Estimated by a model fitted to DFT

wurtzite ZnO, Si occupying one Zn site immediately neighbouring an interstitial F atom | estimated HSE06 | complex binding energy for total charge +1: 1.07 eV
YOF (R-3m), +2 state of interstitial Cr atoms, rhombohedral | surrogate HSE06 | diffusion barrier: 2.12 eV
alpha-quartz SiO2, Na_Si-P_Si pair | estimated HSE06 (remark: shallow levels aren't counted) | +1/0 thermodynamic level (from VBM): 1.28 eV
bixbyite In2O3, nearest-neighbor pair of sulfur at an oxygen site and an Ag_In substitution | ML-HSE06 | charge-conserving binding energy for Ag_In(+1) + S_O(+4) → Ag_In–S_O(+5): 3.99 eV
zinc-blende CdTe (F-43m), interstitial Li atom directly beside the V_Cd defect | surrogate HSE06 | neutral-state association energy: 1.39 eV
polar orthorhombic HfO2, nearest-neighbour configuration of W at a site normally held by Hf and a single Be atom replacing Hf | ML-estimated HSE06 | binding energy (positive if they attract) (Be_Hf(-2) + W_Hf(-1) → Be_Hf–W_Hf(-3)): -0.07 eV
4H-SiC, Sc on C's site next to Si on C's site | estimated HSE06 | neutral-state association energy: 0.4 eV
β-Ga2O3 (C2/m), Mo occupying one Ga site with a single N atom replacing O as its nearest neighbour | estimated HSE06 | E_B (neutral): 1.5 eV
rutile SnO2, complex of Cd replacing a Sn atom and an extra, interstitial Fe atom | ML-predicted HSE06 | binding energy associated with Cd_Sn(-2) + Fe_i(+2) → Cd_Sn–Fe_i(0): 2.53 eV
cubic Y2O3 (Ia-3), Cl interstitial and the V_Y defect side by side | ML-HSE06 (remark: shallow levels aren't counted) | -3/-4 ionization level above the VBM: 4.05 eV
bulk 2H-MoS2, substitutional P on the S sublattice paired with an extra, interstitial O atom | ML-predicted HSE06 | binding energy of the pair in charge state 0: 0.44 eV
LaAlO3 (R-3c), migration of interstitial Nb, rhombohedral, charge +5 | ML-HSE06 | energy barrier for diffusion (excluding formation): 3.53 eV